formula; space group; theory; remark; result
glassy Si0.67Ba0.25Li0.08O1.63; -; ML-r2SCAN+rVV10; a learned potential made the glass; ρ 3.3 g/cm3
La0.5Bi0.5Al0.75In0.25O3/calcium stannate on a (001) KTa0.5Sb0.5O3 substrate; -; an ML model of a dielectric-dependent hybrid+SOC; this method failed a lab check; conduction band step from La0.5Bi0.5Al0.75In0.25O3 to CaSnO3 -0.5 eV
AlBiPd(10-12) surface; No. 190; ML-r²SCAN; -; surface energy σ 0.6 J/m^2
Ba7Bi14GeS44Sn7; No. 156; ML-r2SCAN+rVV10; -; modulus of rigidity 21 GPa